Q: What does ML-r2SCAN meta-GGA give for the (100) face of Mn-Ga-Co-Cu compound MnGa3CoCu3 (Pbcn)?
A: The E_surf is 1.3 J/m^2.

Q: What does ML-r2SCAN meta-GGA give for the (001) face of lithium strontium ruthenium silicide Li2SrRuSi (P4/nmm)?
A: The E_surf is 0.3 J/m^2.

Q: What does ML-DFT (PBEsol) give for the (10-10) face of Hf-Cu-Bi compound Hf5CuBi3 (P63/mcm)?
A: The E_surf is 1.1 J/m^2.

Task: estimate the ML-DFT (PBEsol) result for the (010) surface of InGa5N4 (Cmc21).
Answer: E_surf 0.8 J/m^2

Q: What does ML-r2SCAN meta-GGA give for Mn2Fe6SbN7(112) surface (I4)?
A: The E_surf is 1.0 J/m^2.

Q: What does ML-r2SCAN+rVV10 give for Y4SiGe2(130) surface (Cmcm)?
A: The E_surf is 1.2 J/m^2.

Q: What does ML-DFT (PBEsol) give for the (10-11) face of Cu-Pt compound CuPt2 (P63/mmc)?
A: The E_surf is 1.9 J/m^2.

Q: What does ML-r2SCAN+rVV10 give for FeSn3Ge8Te12(111) surface (P1)?
A: The E_surf is 0.4 J/m^2.

Q: What does ML-r2SCAN meta-GGA give for the (100) face of Y-Hf-Ir compound Y2HfIr3 (P4/mmm)?
A: The E_surf is 1.9 J/m^2.

Q: What does ML-r2SCAN meta-GGA give for the (11-21) face of zirconium bismuth antimonide Zr6Bi2Sb (P-62m)?
A: The E_surf is 1.2 J/m^2.

Task: estimate the ML-r2SCAN meta-GGA result for the (0001) face of Li-Co-Tl compound Li3Co2Tl4 (P-3m1).
Answer: E_surf 0.4 J/m^2

Q: What does ML-r2SCAN+rVV10 give for C24H24N4O4Si(100) surface (P-1)?
A: The E_surf is 0.1 J/m^2.

Task: estimate the ML-r2SCAN meta-GGA result for the (001) face of Sr-Mg-Sn compound SrMgSn (Pnma).
Answer: E_surf 0.7 J/m^2

Task: estimate the ML-r2SCAN+rVV10 result for the (10-11) face of copper rhodium oxide CuRhO2 (R-3m).
Answer: E_surf 1.7 J/m^2

Task: estimate the ML-r2SCAN meta-GGA result for monoclinic erbium pentaphosphate(20-1) surface.
Answer: E_surf 0.8 J/m^2

Task: estimate the ML-r2SCAN meta-GGA result for MgSbF5(11-2) surface (C2/c).
Answer: E_surf 0.3 J/m^2

Q: What does ML-r2SCAN meta-GGA give for SiAl3As4(101) surface (P-4m2)?
A: The E_surf is 0.8 J/m^2.

Q: What does ML-r2SCAN meta-GGA give for pyrochlore Eu2Tc2O7(111) surface?
A: The E_surf is 1.3 J/m^2.

Q: What does ML-r2SCAN meta-GGA give for the (100) surface of CsSr23RuSb7O32 (C2)?
A: The E_surf is 0.5 J/m^2.

Q: What does ML-DFT (PBEsol) give for the (001) surface of Zr4TaWTc4B5 (Pma2)?
A: The E_surf is 3.0 J/m^2.

Q: What does ML-r2SCAN+rVV10 give for the (101) face of tin tantalum tungsten selenide SnTa2WSe6 (Pmm2)?
A: The E_surf is 0.7 J/m^2.

Q: What does ML-r2SCAN meta-GGA give for Y6AsTe4(111) surface (Cmmm)?
A: The E_surf is 0.7 J/m^2.

Q: What does ML-r2SCAN meta-GGA give for the (111) face of V-Ni-Yb compound VNiYb2 (P4/mmm)?
A: The E_surf is 1.1 J/m^2.

Q: What does ML-r2SCAN meta-GGA give for Zr3MnRuAlO(10-10) surface (P-6m2)?
A: The E_surf is 1.8 J/m^2.